Estimated by a model fitted to DFT

Q: What does ML-predicted r²SCAN+rVV10 give for cubic SrHg (110) deposited on cubic Ge (100) (remark: this method failed a lab check: work of separation)?
A: The work of separation is 1.71 J/m^2.

Task: estimate the ML-predicted r²SCAN+rVV10 result for trigonal MgAl2C2 (10-11) deposited on tetragonal Sr2TiO4 (110).
Answer: work of separation 1.72 J/m^2

Q: What does ML-predicted r²SCAN+rVV10 give for Pnma BaCl2(001) on I4/m Ga2Te5(100)?
A: The work of separation is 0.24 J/m^2.

Task: estimate the ML-predicted r²SCAN+rVV10 result for rhombohedral Ti5Al2C3 (0001) deposited on orthorhombic CaSO4 (001) (remark: this method failed a lab check: work of separation).
Answer: work of separation 0.92 J/m^2